crystal	space group	system	theory	remark	result
Y$_3$Ir	P$\bar{3}$1m, no. 162	-	ML-DFT (r2SCAN)	-	Drude plasma frequency 2.16 eV
ordered MgBr$_{0.5}$Cl$_{1.5}$	R$\bar{3}$m, no. 166	Tb dopant on a Mg site	ML-r2SCAN+rVV10 with HSE06 band edges	further charges may be stable; 4f levels left out	charge-state transition level (0/-) referenced to the VBM 6.29 eV
Ta$_5$Nb$_4$W	P4/mmm, no. 123	-	ML-DFT (r2SCAN)	-	predicted bandgap energy 0.00 eV
amorphous Si66Sc34 oxide	-	-	ML-r2SCAN+rVV10	a learned potential made the glass	tensile modulus 77 GPa
Ti$_2$Au$_2$N	R$\bar{3}$m, no. 166	-	ML-r2SCAN, quasi-harmonic to first order	-	mean linear thermal expansion coefficient at 300 K from r2SCAN 11.6 ppm/°C
Ge/Al$_{0.75}$Ga$_{0.25}$As$_{0.5625}$Sb$_{0.4375}$ interface, (001) orientation, at the in-plane lattice constant of InP	-	-	ML-HSE06 + spin-orbit coupling	this method failed a lab check	valence band offset (Ge relative to Al$_{0.75}$Ga$_{0.25}$As$_{0.5625}$Sb$_{0.4375}$) 0.70 eV
AgTiWO6	C2/c	(110) surface, from the bulk band edges	ML-DFT (r2SCAN)	-	ionisation energy 7.03 eV
MgScInF$_6$	P312, no. 149	-	ML-DFT (r2SCAN)	without LO-TO splitting	highest Γ-point phonon frequency 507 cm⁻¹
Na$_3$LiPdPtSe$_4$	Pmn2$_1$, no. 31	-	ML-r2SCAN+rVV10	-	heat of formation -0.90 eV atom⁻¹
crystalline Ir3Zn on amorphous Al2O3 with 2 O/nm² between them	-	-	ML-DFT (r2SCAN)	a learned potential made the glass; this method failed a lab check	effective gate work function φ$_m$,eff 5.39 eV
Rb2Mo2O7	P-1	(-111) surface	ML-DFT (PBEsol)	-	surface formation energy 0.17 J/m2
Rh	Fm-3m	dilute Bi solute	ML-DFT (r2SCAN)	-	solution energy relative to the elemental solute 0.99 eV
KMg$_2$AlTe$_4$	I$\bar{4}$2m, no. 121	-	ML-r2SCAN+rVV10	without LO-TO splitting	highest Γ-point phonon frequency 330 cm⁻¹
Fe$_3$NbSn$_2$	P6/mmm, no. 191	(0001) facet	ML-DFT (r2SCAN)	-	workfunction 4.72 eV
Ti2Ga on SiGe(001)	-	-	ML-r2SCAN with HSE06 band edges	this method failed a lab check	barrier height Φ$_{Bn}$ 0.51 eV
ZrCrAs	Pnma	-	ML-DFT (r2SCAN)	-	Drude plasma frequency 1.49 eV
Mn$_2$PN$_3$	Cmc2$_1$, no. 36	-	ML-DFT (r2SCAN)	-	shear modulus of elasticity 66 GPa
Hf$_{0.5}$Zr$_{0.5}$O$_{1.45}$N$_{0.36}$ on top of monolayer WSe$_2$	-	-	ML-r2SCAN with hybrid band edges	a learned potential made the glass; this method failed a lab check	conduction band offset (Hf$_{0.5}$Zr$_{0.5}$O$_{1.45}$N$_{0.36}$ relative to WSe$_2$) 1.07 eV
HfNiCuZn	F$\bar{4}$3m, no. 216	-	ML-DFT (r2SCAN)	-	shear modulus of elasticity 40.6 GPa
NaNb3Te4O16	P21	(10-2) surface, from the bulk band edges	ML-hybrid DFT (HSE06)	-	ionisation energy 7.81 eV
glassy (La$_2$O$_3$)$_{0.46}$(ZnO)$_{0.54}$	-	-	ML-r2SCAN+rVV10	a learned potential made the glass	density (d) 6.10 g/cm3
Ta$_2$C(0001) (P$\bar{3}$m1) on Fe(110) (Im$\bar{3}$m)	-	-	ML-r2SCAN+rVV10	this method failed a lab check	work of interfacial separation 5.60 J/m2
LaZn on amorphous HfO2	-	-	ML-DFT (r2SCAN)	a learned potential made the glass; this method failed a lab check	effective gate work function φ$_m$,eff 3.32 eV
Ta$_5$B$_6$/SiGe(001) interface	-	-	ML-DFT (r2SCAN)	-	interface energy 1.70 J/m2
ZrSiTe/monolayer ZrSe$_2$	-	-	ML-r2SCAN+rVV10	-	unrelaxed W$_{sep}$ 0.27 J/m2
K$_2$OsCdH$_6$	P$\bar{3}$m1, no. 164	-	ML-DFT (r2SCAN)	-	bulk modulus 23.4 GPa
PaTaN$_2$	P4/mmm, no. 123	-	ML-DFT (r2SCAN)	-	heat of formation -1.49 eV atom⁻¹
GaAsSb (25% Sb)/AlAs interface, (001) orientation, at the in-plane lattice constant of Al$_{0.125}$Ga$_{0.875}$As	-	-	ML-HSE06 + spin-orbit coupling	this method failed a lab check	valence band offset (GaAs$_{0.75}$Sb$_{0.25}$ relative to AlAs) 1.00 eV
RbNa$_2$BiBr$_6$	R3, no. 146	-	ML-r2SCAN+rVV10	-	hole mass 10.2 m₀
La$_2$HfTe$_5$	Pa$\bar{3}$, no. 205	(110) facet, from the bulk band edges	ML-DFT (r2SCAN)	-	ionisation energy 4.84 eV
Lu$_2$Rh$_4$C$_6$O$_{21}$	Pc, no. 7	-	ML-hybrid DFT (HSE06)	-	predicted bandgap energy 2.99 eV
Mg$_3$Mo gate on ZrO$_2$	-	-	ML-DFT (r2SCAN)	a learned potential made the glass	rigid work of separation 2.02 J/m2